Properties predicted by machine learning for possibly hypothetical materials (not calculations)

Compound	Space group	Functional	Interband contribution to ε2 at 0.75 eV
Y8P4Se3	C2/m	ML-DFT (r2SCAN)	22.9
MnPd2Cu5	P4/mmm	ML-DFT (r2SCAN)	32.9
BiV2Tl2S5	R3m	ML-DFT (r2SCAN)	13.2
PdFe2CdCa2O9	P-3m1	ML-r²SCAN+U	9.2
Bi2Pt7InSb2	I4/mmm	ML-DFT (r2SCAN)	56
Ti3Ir4MgY2	P-4m2	ML-DFT (r2SCAN)	35.4
Al3Cu7Th2	P2/m	ML-DFT (r2SCAN)	55
PtPdNb	Cmcm	ML-DFT (r2SCAN)	28.7
AgY2	I4/mmm	ML-DFT (r2SCAN)	37.9
Ir2CoScAs2	Cmmm	ML-DFT (r2SCAN)	32.3
Rh2NbSn	P4/mmm	ML-DFT (r2SCAN)	31.8
Ga2CuSc2	C2/m	ML-DFT (r2SCAN)	49.5
BaHgSb2	I4/mmm	ML-r²SCAN+rVV10	10.6
Cr2ZnSc	Fm-3m	ML-DFT (r2SCAN)	23.3
Ga2Al5HfCa2	F-43m	ML-DFT (r2SCAN)	49.4
AgLa5Ca4CN3	C2	ML-r²SCAN+rVV10	25.7
AgCu4Pd4	P-1	ML-DFT (r2SCAN)	28.0
Al2AgV	Pmm2	ML-DFT (r2SCAN)	30.5
Ga2ZnPd4Ni	P4/mmm	ML-DFT (r2SCAN)	47.2
Y7Ge3B3Pt3	I-43d	ML-DFT (r2SCAN)	27.0
Pt5ScB	P4/mmm	ML-DFT (r2SCAN)	24.6
AgTl2Zr2IBr2	P-6m2	ML-r²SCAN+rVV10	15.1
TaIn2Bi2Pd	P3m1	ML-r²SCAN+rVV10	43.6
Pt2WSc8	C2/m	ML-DFT (r2SCAN)	34.9